LaZr₆Cu₃SbO₁₉ [R3m, rhombohedral] was studied in ML-r2SCAN, where its band center of the strongest IR absorption equals 331 1/cm.
Within ML-r2SCAN, La₄Ga₂O₉ cuspidine is found to have a band center of the strongest IR absorption of 350 1/cm.
Within ML-r²SCAN+rVV10 and r²SCAN, CdGaAlTe₄ [I4̄, tetragonal] is found to have a band center of the strongest IR absorption of 290 1/cm.
Within ML-r2SCAN, Ca₃Fe₂Ge₄O₁₄ [C2, monoclinic] is found to have a band center of the strongest IR absorption of 649 1/cm.